At the ML-GGA-PBEsol level, AgN6PdSr16 (No. 51) shows a resistivity ρ at 300 K of 56 μΩ·cm.

At the ML-r²SCAN level, La4Sc4GaSi (P2/c) shows a resistivity ρ at 300 K of 220 μΩ·cm.

According to ML-r²SCAN, FeP2Ru (No. 11) has a resistivity ρ at 300 K of 49 μΩ·cm.

At the ML-r²SCAN level, KP2Pd2 (No. 125) shows a resistivity ρ at 300 K of 29.9 μΩ·cm.